Estimated by a model fitted to DFT

bixbyite In2O3, complex of carbon in place of one indium atom and substitutional selenium on the oxygen sublattice by surrogate HSE06 → charge-conserving binding energy for C_In(+1) + Se_O(+6) → C_In–Se_O(+7) 0.91 eV
θ-Al2O3, Hf on the Al sublattice directly beside substitutional As on the Al site by estimated HSE06 → energy lowering upon pairing, As_Al(-2) + Hf_Al(0) → As_Al–Hf_Al(-2) 1.23 eV
rutile SnO2, N_i interstitial beside a Cl interstitial by surrogate HSE06 → binding energy (positive if they attract) (Cl_i(+1) + N_i(+1) → Cl_i–N_i(+2)) 0.28 eV
monoclinic HfO2, interstitial Co atom and the Ta-on-Hf substitution side by side by ML-HSE06 → pair binding energy (Ta_Hf(+1) + Co_i(+2) → Ta_Hf–Co_i(+3)) -0.46 eV
zinc-blende GaAs (space group F-43m), nearest-neighbor pair of phosphorus at a gallium site and a germanium atom occupying a gallium site by ML-estimated HSE06 → neutral binding energy 0.13 eV
h-BN, substitutional N on the B site paired with Mo on the B sublattice at nearest-neighbour distance by ML-predicted HSE06 → binding energy (positive if they attract) (Mo_B(-1) + N_B(-1) → Mo_B–N_B(-2)) 1.9 eV
wurtzite AlN (space group P63mc), Mg_Al-P_Al pair by ML-HSE06 → defect-pair binding energy for Mg_Al(-1) + P_Al(-2) → Mg_Al–P_Al(-3) -0.63 eV
alpha-quartz SiO2 (space group P3221), Fe_Si-N_i pair by ML-HSE06 → binding energy for all-neutral constituents 2.44 eV